# Learned estimates of DFT results for possibly hypothetical materials

Al6Li2FrSb3Te6(113) surface [P-4m2]
functional: ML-r2SCAN+rVV10
ionization energy: 5.0 eV

CeO2 (111) (Fm-3m) covered by Ti9Se2 (010) (Pbam)
functional: ML-r2SCAN+rVV10 with HSE06 band edges
remark: this method failed a lab check
electron barrier: 0.7 eV

ω-hafnium, Sn at infinite dilution
functional: ML-r²SCAN
heat of solution from its element: -0.7 eV

GeCH3 [Pm]
functional: ML-r2SCAN+rVV10
shear modulus: 10 GPa

BaMnSi4 [Cmmm]
functional: ML-r²SCAN
plasma frequency: 2.6 eV

LaIrNb(112) surface [Pnma]
functional: ML-r²SCAN
surface energy: 1.3 J/m2

VCr2ZnO6 [P1]
functional: ML-PBE0
electronic permittivity: 5.3

WIn2O6 [P2/c]
functional: ML-r²SCAN
remark: without LO-TO splitting
top optical phonon: 861 cm-1